{"formula": "amorphous Si0.51Al0.3Ti0.19O1.85", "xc": "ML-r2SCAN meta-GGA", "remark": "a learned potential made the glass", "E_form [eV/atom]": -3.00}
{"formula": "BeO(10-10) with a NaCl(100) overlayer", "xc": "ML-r2SCAN+rVV10", "remark": "this method failed a lab check", "interfacial work of separation [J/m^2]": 0.39}
{"formula": "In0.9375Al0.0625As/InAs0.25P0.75 on In0.125Al0.875Sb(001)", "xc": "ML-HSE06 + spin-orbit coupling", "remark": "this method failed a lab check", "CBO (InAs0.25P0.75 relative to In0.9375Al0.0625As) [eV]": 0.27}
{"formula": "BeZnGa2As2Te2", "sg": "P2", "case": "(1 0 -1) face", "xc": "an ML model of the study of adsorption in HSE06 (starting from r2SCAN+rVV10's structures)", "adsorption energy E_ads of O at the HSE06 level [eV]": 0.67}